Surrogate-model predictions

When TiAl-terminated Ti3AlN(001) with a CuAu(101) overlayer is calculated with surrogate r2SCAN+rVV10 (remark: this method has passed no lab check, and failed one on pairs that react), the interface separation energy is 2.97 J/m².